Values estimated by a neural network for known or invented materials (not first-principles results).

[ML-HSE06+SOC] GaAs/InAlP (37.5% In) interface (substrate: InP(001)) (remark: this method failed a lab check): ΔEv (GaAs relative to In₀.₃₇₅Al₀.₆₂₅P) = 0.72 eV
[ML-HSE06+SOC] MgSSe (50% Se)/InAlAs (56.25% In) interface (substrate: In₀.₇₅Al₀.₂₅As(001)) (remark: this method failed a lab check): ΔEv (MgS₀.₅Se₀.₅ relative to In₀.₅₆₂₅Al₀.₄₃₇₅As) = -1.74 eV
[ML-HSE06+SOC] ZnCdSe (31.25% Zn)/Cd₀.₂₅Mg₀.₇₅S₀.₆₂₅Se₀.₃₇₅ interface (substrate: AlAs(001)) (remark: this method failed a lab check): ΔEv (Zn₀.₃₁₂₅Cd₀.₆₈₇₅Se relative to Cd₀.₂₅Mg₀.₇₅S₀.₆₂₅Se₀.₃₇₅) = 0.98 eV
[ML-HSE06+SOC] In₀.₀₆₂₅Al₀.₇₅Ga₀.₁₈₇₅As/GaP interface (substrate: GaAs(110)) (remark: this method failed a lab check): ΔEv (In₀.₀₆₂₅Al₀.₇₅Ga₀.₁₈₇₅As relative to GaP) = -0.05 eV
[ML-HSE06+SOC] Si0.125Ge0.875/Ge on InP(001) (remark: this method failed a lab check): ΔEv (Si₀.₁₂₅Ge₀.₈₇₅ relative to Ge) = -0.05 eV
[ML-HSE06+SOC] GaSb/In0.5Al0.5As0.5625Sb0.4375 on InAs(001) (remark: this method failed a lab check): ΔEv (GaSb relative to In₀.₅Al₀.₅As₀.₅₆₂₅Sb₀.₄₃₇₅) = 0.53 eV
[ML-HSE06+SOC] Al0.375Ga0.625As/GaAs0.6875P0.3125 on InP(001) (remark: this method failed a lab check): ΔEv (Al₀.₃₇₅Ga₀.₆₂₅As relative to GaAs₀.₆₈₇₅P₀.₃₁₂₅) = -0.16 eV
[ML-HSE06+SOC] InGaAs (12.5% In)/In₀.₁₈₇₅Ga₀.₈₁₂₅As₀.₃₁₂₅P₀.₆₈₇₅ interface (substrate: GaAs(001)) (remark: this method failed a lab check): ΔEv (In₀.₁₂₅Ga₀.₈₇₅As relative to In₀.₁₈₇₅Ga₀.₈₁₂₅As₀.₃₁₂₅P₀.₆₈₇₅) = 0.31 eV
[ML-HSE06+SOC] In0.0625Al0.5Ga0.4375As0.1875Sb0.8125/InAs0.75Sb0.25 on InAs0.75P0.25(001) (remark: this method failed a lab check): ΔEv (In₀.₀₆₂₅Al₀.₅Ga₀.₄₃₇₅As₀.₁₈₇₅Sb₀.₈₁₂₅ relative to InAs₀.₇₅Sb₀.₂₅) = 0.02 eV
[ML-HSE06+SOC] GaAsSb (62.5% Sb)/AlAsSb (18.75% Sb) interface (substrate: InP(001)) (remark: this method failed a lab check): ΔEv (GaAs₀.₃₇₅Sb₀.₆₂₅ relative to AlAs₀.₈₁₂₅Sb₀.₁₈₇₅) = 0.77 eV
[ML-HSE06+SOC] SiGe (25% Ge)/SiGe (43.75% Ge) interface (substrate: Si₀.₇₁₈₇₅Ge₀.₂₈₁₂₅(001)) (remark: this method failed a lab check): ΔEv (Si₀.₇₅Ge₀.₂₅ relative to Si₀.₅₆₂₅Ge₀.₄₃₇₅) = -0.18 eV
[ML-HSE06+SOC] SiGe (46.875% Ge)/SiGe (53.125% Ge) interface (substrate: Si₀.₂₅Ge₀.₇₅(001)) (remark: this method failed a lab check): ΔEv (Si₀.₅₃₁₂₅Ge₀.₄₆₈₇₅ relative to Si₀.₄₆₈₇₅Ge₀.₅₃₁₂₅) = -0.03 eV